Rough figures, taken from calculations and perturbed at random

- monoclinic ZrO2, Cl on O's site next to N on O's site: approximate HSE06 binding energy (positive if they attract) (between neutral defects) 3.81 eV
- monoclinic HfO2 in P21/c, N_O substitution paired with niobium in place of one hafnium atom: approximate HSE06 binding energy (positive if they attract) (N_O(+4) + Nb_Hf(+1) → N_O–Nb_Hf(+5)) -0.48 eV